Properties predicted by machine learning for known or invented materials (not calculations)

Crystal, Space group, Theory, Minimum plasma frequency [eV]
Y20Sb4Te6As2P3, "Cm, #8", ML-r²SCAN+rVV10, 1.28
Pd-Al-Sn compound Pd5AlSn, "P4/mmm, #123", ML-DFT (r2SCAN), 5.07
La-Mn-Ag-Zn compound La2MnAg4Zn3, "P-4m2, #115", ML-DFT (r2SCAN), 2.54
lanthanum magnesium scandium boride La3Mg2ScB8, "Ibam, #72", ML-DFT (r2SCAN), 1.85
Pr-Au-Bi compound PrAuBi, "P-62m, #189", ML-DFT (r2SCAN), 1.55
Nb4GaSi2As, "P-6m2, #187", ML-DFT (r2SCAN), 2.55
V6CoP6Rh8, P3m1, ML-DFT (r2SCAN), 1.31
yttrium aluminum germanide Y2Al2Ge, "Cmcm, #63", ML-DFT (r2SCAN), 1.95
Sr-La-Sc-Ni compound SrLaSc16Ni9, "P-1, #2", ML-DFT (r2SCAN), 1.28
palladium platinum telluride PdPtTe4, "P2/m, #10", ML-r²SCAN+rVV10, 4.09
Cr-Co-Ir compound CrCoIr6, "P4/mmm, #123", ML-DFT (r2SCAN), 5.92
La-Co-Ir-Au compound La6CoIr2Au, "R3, #146", ML-DFT (r2SCAN), 1.88
Sr-Hg-Sn compound Sr3Hg2Sn3, "Cmcm, #63", ML-DFT (r2SCAN), 1.29
Ca-Pd-Ga compound CaPd2Ga2, "I4/mmm, #139", ML-DFT (r2SCAN), 4.85
strontium nickel tin arsenide Sr2Ni4SnAs3, "P-4m2, #115", ML-DFT (r2SCAN), 3.17
Sc-Rh-Al compound Sc2RhAl, "P4/mmm, #123", ML-DFT (r2SCAN), 4.11
Ca6CdGa6Ni2Rh, "Cmmm, #65", ML-DFT (r2SCAN), 2.37
ScMnGeSe4, "P3m1, #156", ML-r²SCAN+rVV10, 0.93
Rh-Ga-Sn compound Rh3GaSn2, "Pmc2_1, #26", ML-DFT (r2SCAN), 2.63
SrGaPd5WAu10, "P1, #1", ML-DFT (r2SCAN), 2.55
Ti-Ni-Pd compound Ti4NiPd, "Cmmm, #65", ML-DFT (r2SCAN), 3.59
Zn5(PO4)3, "P6_3/m, #176", ML-DFT (r2SCAN), 0.73
Ta-Co-Ag compound Ta2Co9Ag, "Pbam, #55", ML-DFT (r2SCAN), 2.30
Ti-Ta-Al compound Ti3TaAl8, "Imm2, #44", ML-DFT (r2SCAN), 2.65